Calculated results with some random noise added

Crystal, Symmetry, Case, Theory, Remark, "Binding energy of the complex (Fermi level at the host's own trapped hole's level, positive means attraction) [eV]"
β-Ga2O3, C2/m, S on O's site next to Ti on Ga's site, approximate HSE, S_O–Ti_Ga(+5) may not be converged; S_O(+4) may not be converged; the host may rearrange around S_O(+4), -1.01